Neural-network predictions for materials that may not exist (not simulated directly):

Calculations on Hg6WO6(RhO3)2 [P21] with ML-HSE06 yield a predicted energy band gap of 1.83 eV.
Calculations on LiTmMo2O8 [P2/c] with ML-HSE06 (remark: 4f levels left out) yield a predicted energy band gap of 4.43 eV.
Calculations on La4Ce3GdPb4O20 [P-1] with ML-HSE06 yield a predicted energy band gap of 1.66 eV.
Calculations on SrTa2O4 [P-6m2] with ML-HSE06 yield a predicted energy band gap of 1.79 eV.
With ML-HSE06, we obtain for BaPr2Ti3O10 [Cmcm] (remark: 4f levels left out) a predicted energy band gap of 3.65 eV.
With ML-HSE06, we obtain for MnTiGeO5 [P-1] a predicted energy band gap of 3.21 eV.
Calculations on Cs4KNa2VI2O5 [I-42m] with ML-HSE06 yield a predicted energy band gap of 4.15 eV.
Calculations on CaCuF6 [C2] with ML-HSE06 yield a predicted energy band gap of 2.10 eV.
Calculations on Ca7CdRu2S2O13 [P-1] with ML-HSE06 yield a predicted energy band gap of 2.05 eV.
Calculations on Ba(SeH)Br [C2/m] with ML-HSE06 yield a predicted energy band gap of 4.37 eV.
With ML-HSE06, we obtain for Y14ScMg [Amm2] a predicted energy band gap of 0.00 eV.
With an ML model of an optimally tuned hybrid with spin-orbit coupling, we obtain for Bi7Ge8SbTe20 [P3m1] a predicted energy band gap of 0.46 eV.
Calculations on CaMn2P2 [I4/mmm] with an ML model of an optimally tuned hybrid with spin-orbit coupling yield a predicted energy band gap of 0.88 eV.
With ML-G0W0 with spin-orbit coupling, we obtain for Tl2CdGeSe4 [I-42m] a predicted energy band gap of 1.33 eV.
Calculations on Tl2SrSnF6 [P1] with ML-HSE06 yield a predicted energy band gap of 4.01 eV.
Calculations on Si5Ni4SnO16 [P2/c] with ML-HSE06 yield a predicted energy band gap of 5.09 eV.
With ML-GW (G₀W₀@r2SCAN), we obtain for cadmium metatantalate [C2/m] a predicted energy band gap of 5.60 eV.
Calculations on Sr6Y2Tb4O15 [C2] with ML-HSE06 (remark: 4f levels left out) yield a predicted energy band gap of 5.30 eV.
Calculations on HgLaS2 [R3m] with ML-HSE06 yield a predicted energy band gap of 1.64 eV.
With ML-HSE06, we obtain for NdGaTe2 [P2_1/m] (remark: 4f levels left out) a predicted energy band gap of 1.29 eV.
Calculations on (NH4)2HPO4 [P2_1/c] with ML-HSE06 yield a predicted energy band gap of 6.89 eV.
Calculations on PtIrBr7 [P4_122] with ML-HSE06 yield a predicted energy band gap of 1.95 eV.
With ML-HSE06, we obtain for calcium yttrium oxoborate [Cm] a predicted energy band gap of 6.21 eV.
With ML-HSE06, we obtain for SrCa3Br8 [R-3m] a predicted energy band gap of 5.49 eV.